Within ML-r2SCAN, AuCu on CdZnTe₂(001) is found to have an interface energy of 0.7 J/m².
lanthanum phosphide (100) [Fm3̄m]/lanthanum oxyorthosilicate (100) [P2₁/c] was studied in ML-r2SCAN+rVV10 (remark: this method failed a lab check), where its interfacial work of separation equals 0.9 J/m².
Within ML-r2SCAN+rVV10, Cs3BiO4 [P-1] is found to have an estimated band gap of 2.1 eV.
La on Sr's site in Sr2Tl2O5 [C2/m] (in the growth that favours it most) was studied in ML-r2SCAN with HSE06 band edges (remark: further charges may be stable), where its midgap formation energy equals -0.6 eV.
LaCo₃Rh₂ [Cmmm] was studied in ML-r2SCAN, where its Drude plasma frequency equals 3.9 eV.
the Bi impurity in Co at T = 800 K was studied in ML-r2SCAN, where its ΔG_seg (bulk → GB) equals -1.1 eV.
a film of FeAl₃Si₂(001) [Pbcn] on barium telluride (100) [Fm3̄m] was studied in ML-r2SCAN+rVV10 with HSE06 band edges (remark: this method failed a lab check), where its φ_Bn equals 0.4 eV.
the Ba₃AgAs₄ (112) surface [Immm] was studied in ML-r2SCAN+rVV10, where its vacuum work function equals 3.2 eV.
Within ML-r2SCAN, La4Zn3Si [Pmm2] is found to have an estimated band gap of 0.0 eV.
Within ML-r2SCAN with HSE06 band edges, niobium monoboride on InAlAs₂(001) (remark: this method failed a lab check) is found to have a φ_Bn of 0.6 eV.
Within ML-r2SCAN, K₂MgZn₂Si₆As₄H₂₄ [P1̄] is found to have an E_f of -0.1 eV/atom.
LiMo2(P2O7)2 [P1] was studied in ML-r2SCAN+U, where its estimated band gap equals 1.2 eV.
Within ML-r2SCAN+rVV10, ordered Ga₀.₅Al₀.₅As₀.₅P₀.₅ [R3m] is found to have a κ_L (avg., isotopically pure, 300 K, r2SCAN-BTE) of 50 W/mK.
Within ML-r2SCAN+rVV10, titanium nitride (001) deposited on lanthanum scandate (001) (remark: this method failed a lab check) is found to have an interfacial work of separation of 1.3 J/m².
the C₈H₇NS (101) surface [P2₁] was studied in ML-r2SCAN+rVV10, where its γ_surf equals 0.1 J/m².
Within ML-r2SCAN+U, Ti₁₃PoO₁₄ [R3̄] is found to have an estimated band gap of 0.1 eV.
melt-quenched amorphous gallium-silicon (89 at.% Ga and 11 at.% Si) was studied in ML-HSE06 (remark: a learned potential made the glass), where its estimated band gap excluding tail states equals 2.0 eV.
Ge0.96875Sn0.03125/AlP on Al0.3125Ga0.6875P(001) was studied in ML-HSE06 + spin-orbit coupling (remark: this method failed a lab check), where its conduction band offset of the second layer with respect to the first layer equals -0.3 eV.
ruthenium aluminide (110) deposited on cobalt monosilicide (110) was studied in ML-r2SCAN+rVV10 (remark: this method failed a lab check), where its interfacial work of separation equals 3.8 J/m².
Within ML-r2SCAN, Co₃Ge₄Si₃ [Im3̄m] is found to have a Drude plasma frequency of 2.9 eV.
cobalt(III) fluoride (CoF₃) [C2/c] was studied in ML-r2SCAN+U and HSE06, where its static dielectric constant ε_0 equals 7.
C₂₁H₁₄BrNO [P1̄] was studied in ML-r2SCAN, where its static dielectric constant ε_0 equals 4.1.
AgGe₃Bi₄Pd₃ [Pm3̄m] was studied in ML-r2SCAN, where its room-temperature resistivity equals 39 μΩ cm.
CaAg₂Te₂ [P1̄] was studied in ML-r2SCAN+rVV10, where its effective mass (holes) equals 0.5 m_0.